ML estimates for known or invented materials.

ML-r²SCAN run on B4Co2Rh2Y (space group #105) finished: E_form = -0.52 eV/atom
ML-r²SCAN run on (001) Cu2Na2Se8Ta2Te surface (space group #11) finished: specific surface energy = 0.13 J m⁻²
ML-r²SCAN+rVV10 with HSE06 band edges run on Pm-3m HfIr3(100) on P21/c As2Se3(010) (remark: this method failed a lab check) finished: n-type barrier height = 1.28 eV
ML-r²SCAN on a learned potential's paths run on B4CuLa2Ni4 (space group #12), interstitial Cu (Cu_i) diffusion, path: the easiest finished: migration energy barrier = 0.40 eV
ML-r²SCAN run on (100) BeCd8MgS10 surface (space group #1), from the bulk band edges finished: valence band maximum below the vacuum level = 6.37 eV
ML-r²SCAN+rVV10 run on TiS2/WS2 monolayer junction finished: unrelaxed work of separation W_sep = 0.28 J m⁻²
ML-r²SCAN run on GdO16WZr6 (space group #119) finished: effective mass of a hole (m*_h) = 11.3 mₑ
ML-r²SCAN+rVV10 run on K(110)/molybdenum disilicide-structured WSi2(101) interface (remark: this method failed a lab check) finished: reversible work per unit area to separate the interface into two free surfaces = 1.28 J m⁻²
ML-HSE run on GaMnRbSb2Se8 (space group #84) finished: predicted band-gap energy = 1.88 eV
ML-r²SCAN run on SrGa4O7 (space group C2/c), neutral Sr vacancy, Sr-rich finished: energy of formation = 11.27 eV
ML-r²SCAN run on AlO_x-inserted amorphous SiO2/HfO2 at a cation dose of 3.6×10¹⁴ cm⁻² (remark: a learned potential made the glass; this method failed a lab check; the HfO2 is largely crystalline) finished: V_t shift = 0.200 V
ML-r²SCAN+rVV10 run on monolayer ZrSe2 on TaSe2 finished: unrelaxed work of separation W_sep = 0.26 J m⁻²
ML-r²SCAN+rVV10 run on W(110) on PdSi(111) (MnP structure) (remark: this method failed a lab check) finished: reversible work per unit area to separate the interface into two free surfaces = 4.11 J m⁻²
ML-r²SCAN+rVV10 run on cubic CoAl(110)/cubic YPt3(110) (remark: this method failed a lab check) finished: work per unit area to separate the interface into two free surfaces = 4.20 J m⁻²
ML-r²SCAN run on Cu2GePd (space group #123) finished: Drude plasma energy ħΩ_p = 6.90 eV
an ML model of the study of adsorption in HSE06 (starting from r²SCAN's structures) run on (10-10) Ba3Mo2O9 surface (space group #194) finished: OH adsorption energy (HSE06) = 1.88 eV